Surrogate-model predictions for known or invented materials (not first-principles results)

When a Ga3Ca electrode on SiO2 is calculated with ML-r2SCAN meta-GGA (remark: a learned potential made the glass), the rigid work of separation is 1.4 J/m2. When a native As interstitial (As_{i}) in In3AlAs4 in P-43m, cubic is calculated with ML-r²SCAN with HSE06 band edges (remark: further charges may be stable), the charge-state transition level (0/1+) referenced to the VBM is 0.8 eV.